1. cubic CaF2(110)/rhombohedral InGaZnO4(11-20) heterointerface: ML-r2SCAN+rVV10 with HSE06 band edges valence offset (film less substrate) -2.8 eV
2. orthorhombic BiF3(101)/orthorhombic FeSe2(001) heterointerface, coincidence cell 2: ML-r2SCAN+rVV10 with HSE06 band edges valence offset (film less substrate) -3.6 eV
3. pyrite-type RuSe2(100)/cubic BaSnO3(100) heterointerface: ML-r2SCAN+rVV10 with HSE06 band edges valence offset (film less substrate) 0.6 eV
4. cubic SnF3(111)/HfO2(010) [Pbca] heterointerface: ML-r2SCAN+rVV10 with HSE06 band edges valence offset (film less substrate) 1.0 eV
5. cubic InP(100)/tetragonal CaMoO4(101) heterointerface: ML-r2SCAN+rVV10 with HSE06 band edges valence offset (film less substrate) 3.4 eV
6. rhombohedral Ba3Nb2O8(0001)/cubic GeTe(110) heterointerface: ML-r2SCAN+rVV10 with HSE06 band edges valence offset (film less substrate) -1.9 eV
7. SiO2(100) [P43212]/α-ZnAl2S4(110) heterointerface, coincidence cell 2: ML-r2SCAN+rVV10 with HSE06 band edges valence offset (film less substrate) -2.1 eV
8. F-43m AlP(110) on Fm-3m NaF(100): ML-r2SCAN+rVV10 with HSE06 band edges valence offset (film less substrate) 5.2 eV
9. tetragonal Bi2O2Te(103)/hexagonal KSnAs(10-10) heterointerface: ML-r2SCAN+rVV10 with HSE06 band edges valence offset (film less substrate) -0.9 eV
10. P63/mmc BN(0001) on F-43m GaAs(110): ML-r2SCAN+rVV10 with HSE06 band edges valence offset (film less substrate) -1.6 eV
11. wolframite-type NiWO4(120)/SiO2(100) [I-42d] heterointerface, coincidence cell 3: ML-r2SCAN+rVV10 with HSE06 band edges valence offset (film less substrate) 1.3 eV
12. orthorhombic Al4CO4(010)/perovskite YScO3(110) heterointerface: ML-r2SCAN+rVV10 with HSE06 band edges valence offset (film less substrate) 0.1 eV
13. cubic RbMnF3(100)/orthorhombic Sr3Sn2O7(100) heterointerface: ML-r2SCAN+rVV10 with HSE06 band edges valence offset (film less substrate) 0.1 eV
14. rhombohedral AgScO2(01-12)/cubic CdTe(110) heterointerface: ML-r2SCAN+rVV10 with HSE06 band edges valence offset (film less substrate) -1.2 eV
15. cubic NaCl(100)/trigonal CaMg2Bi2(10-11) heterointerface: ML-r2SCAN+rVV10 with HSE06 band edges valence offset (film less substrate) -5.4 eV
16. monoclinic PbTi3O7(001)/anti-Ruddlesden-Popper Ca4P2O(001) heterointerface: ML-r2SCAN+rVV10 with HSE06 band edges valence offset (film less substrate) -2.2 eV
17. cubic NaF(100)/mullite-type Bi2Al4O9(001) heterointerface, coincidence cell 2: ML-r2SCAN+rVV10 with HSE06 band edges valence offset (film less substrate) -2.8 eV
18. pyrite-type RuTe2(100)/rock-salt MgO(100) heterointerface: ML-r2SCAN+rVV10 with HSE06 band edges valence offset (film less substrate) 0.8 eV
19. cubic AlP(110)/rhombohedral KHoS2(10-14) heterointerface: ML-r2SCAN+rVV10 with HSE06 band edges (remark: 4f levels left out) valence offset (film less substrate) 0.7 eV
20. chalcopyrite MgGeP2(101)/ilmenite-type CaSnO3(01-12) heterointerface: ML-r2SCAN+rVV10 with HSE06 band edges valence offset (film less substrate) 2.8 eV
21. cubic Si(100)/cubic CeO2(111) heterointerface: ML-r2SCAN+rVV10 with HSE06 band edges valence offset (film less substrate) 2.1 eV
22. B1 NaI(110)/hexagonal MoTe2(0001) heterointerface: ML-r2SCAN+rVV10 with HSE06 band edges valence offset (film less substrate) -1.1 eV
23. wurtzite-stannite Cu2MgSiSe4(010)/cubic CsAu(100) heterointerface: ML-r2SCAN+rVV10 with HSE06 band edges valence offset (film less substrate) -0.5 eV
24. rhombohedral RbErS2(0001)/cubic TiCoSb(110) heterointerface: ML-r2SCAN+rVV10 with HSE06 band edges (remark: 4f levels left out) valence offset (film less substrate) 0.6 eV
25. orthorhombic Mg2SiO4(100)/TiO2(101) [P42/mnm] heterointerface: ML-r2SCAN+rVV10 with HSE06 band edges valence offset (film less substrate) -1.1 eV
26. P4/nmm SrTiN2(001) on I4mm Pb2ZrTiO6(110) [perovskite (100)]: ML-r2SCAN+rVV10 with HSE06 band edges valence offset (film less substrate) 0.7 eV
27. cubic LiBr(100)/orthorhombic Sr3As4(110) heterointerface: ML-r2SCAN+rVV10 with HSE06 band edges valence offset (film less substrate) -3.0 eV
28. monoclinic V2O5(001)/rhombohedral Sr3P2O8(0001) heterointerface: ML-r2SCAN+rVV10 with HSE06 band edges valence offset (film less substrate) -1.8 eV
29. F-43m AgI(110) on F-43m GaAs(110), fit 2: ML-r2SCAN+rVV10 with HSE06 band edges valence offset (film less substrate) -0.8 eV
30. trigonal SrMg2Sb2(10-11)/hexagonal ZnO(0001)A heterointerface: ML-r2SCAN+rVV10 with HSE06 band edges valence offset (film less substrate) 2.3 eV
31. cubic CsF(100)/monoclinic Cu2GeS3(010) heterointerface: ML-r2SCAN+rVV10 with HSE06 band edges valence offset (film less substrate) -2.2 eV
32. trigonal GeO2(10-10)/tetragonal BaS3(101) heterointerface: ML-r2SCAN+rVV10 with HSE06 band edges valence offset (film less substrate) -3.1 eV